Learned estimates of DFT results for known or invented materials (not calculations)

We ran ML-r2SCAN, quasi-harmonic to first order on Zn2SeTe [P321, no. 150] and found that its mean linear thermal expansion at 300 K by r2SCAN is 9.5 10⁻⁶/K. When RbRuOF3 [P21/c] is calculated with ML-HSE, the predicted band gap is 2.45 eV. When CsRb2Ca2Br7 [C2/m] is calculated with ML-r²SCAN, the hole mass is 4.8 m_e. We ran ML-r²SCAN on W in Pt at 500 K and found that its free energy of segregation to grain boundaries is -0.04 eV. When the single-layer PdS2/Mo(110) interface is calculated with ML-r2SCAN+rVV10 with HSE06 band edges (remark: this method failed a lab check), the electron barrier is 1.07 eV. We ran an ML model of a dielectric-dependent hybrid with spin–orbit coupling on a β-(AlxIn1−x)2O3 (x = 0.75)/β-Al0.5In0.25Ga1.25O3 heterostructure on β-AlGaO3(001) (remark: this method failed a lab check) and found that its electron barrier from the first layer into the second is -0.59 eV. When VTaY2C4 [P2/m, no. 10] is calculated with ML-r²SCAN, the shear modulus is 147 GPa. We ran ML-r2SCAN+rVV10 on cubic Cu3NbSe4(100) on an orthorhombic SrHfO3(010) substrate (remark: this method failed a lab check) and found that its work of separation is 1.03 J/m². We ran ML-HSE on Ra2CdAs2 [Cmc21] and found that its predicted band gap is 0.81 eV. When melt-quenched amorphous Zn0.55Bi0.45O1.225 is calculated with ML-r2SCAN+rVV10 (remark: a learned potential made the glass), the formation energy is -1.38 eV/atom. When AuNiYSi2 [I-4m2, no. 119] is calculated with ML-r²SCAN, the shear modulus is 66 GPa. When melt-quenched amorphous Si0.58Zr0.17Al0.16Ta0.09O1.965 is calculated with ML-r²SCAN (remark: a learned potential made the glass), the static dielectric constant is 6.73. When orthorhombic Co2Si(001) on a tetragonal Cu2ZnGeSe4(103) substrate is calculated with ML-r2SCAN+rVV10 with HSE06 band edges (remark: this method failed a lab check), the electron barrier is 0.21 eV. When Cu2LaSrSi2 [P-3m1, no. 164] is calculated with ML-r²SCAN, the predicted band gap is 0.00 eV. When an In0.1875Ga0.8125As0.6875Sb0.3125/In0.1875Al0.3125Ga0.5As0.875Sb0.125 heterostructure on GaAs(110) is calculated with ML-HSE06 with spin–orbit coupling (remark: this method failed a lab check), the electron barrier from the first layer into the second is 0.19 eV. When the (10-10) surface of NaTl3(SeO4)2 [P-3m1] is calculated with ML-r²SCAN, the ionization potential is 6.32 eV. When a (2 1 0)-oriented surface of InOs4Sc5 [P4/m, no. 83] is calculated with ML-r²SCAN, the surface energy is 2.03 J/m². We ran ML-r2SCAN+rVV10 on Ge2SeTe [R3m, no. 160] and found that its mean electron effective mass is 0.29 electron masses. We ran ML-r2SCAN+D3 on amorphous Ge11As11Se78 (remark: a learned potential made the glass) and found that its predicted gap without tail states is 1.71 eV. When melt-quenched amorphous Si0.66Ge0.23Ca0.11O1.89 is calculated with ML-r2SCAN+rVV10 (remark: a learned potential made the glass), the Young's modulus is 61 GPa. We ran ML-r2SCAN+rVV10 on Zn as a dilute alloying solute in bismuth [R-3m, no. 166] and found that its heat of solution from its element is 0.89 eV. We ran ML-r2SCAN+rVV10 on double-layer AgAlSb2Se6 (remark: this method failed a lab check) and found that its work of separation is 0.315 J/m². We ran ML-r2SCAN+rVV10 on melt-quenched amorphous Au14C86 (ρ = 1.887 g/cm³) (remark: a learned potential made the glass) and found that its Young's modulus is 149 GPa. We ran ML-HSE on Au vacancy in Au2AgSbSe4 [P2/c] (remark: further charges may be stable) and found that its transition level above valence band (0/-1) is 0.07 eV. We ran ML-r2SCAN+rVV10 on the single-layer Bi2Te3/Ni(111) interface and found that its unrelaxed work of separation is 1.48 J/m². When CdY2Se4 [F-43m, no. 216] is calculated with ML-HSE, the electronic permittivity is 6.02. When Li4CoPtO6 [C2] (at 300 K) is calculated with ML-r2SCAN+U, the isotopically pure lattice thermal conductivity is 6.2 W/(m K). We ran ML-r2SCAN+rVV10 and HSE06 on SnSr2S4 [Cmmm, no. 65] and found that its electronic permittivity is 4.80. We ran ML-r²SCAN on a (1 1 0)-oriented surface of Rh2H [P42/mnm, no. 136] and found that its surface energy is 1.71 J/m². When Ga4ZnAs4S [R3m, no. 160] (temperature: 300) is calculated with ML-r²SCAN, the mean lattice thermal conductivity with one isotope of each element at 300 K by the Boltzmann equation in r2SCAN is 21.5 W/(m K). We ran ML-r²SCAN on Ni2Ti [P6222, no. 180] and found that its shear modulus is 56 GPa. When Ir4RuMg [I4/mcm, no. 140] is calculated with ML-r²SCAN, the shear modulus is 142 GPa.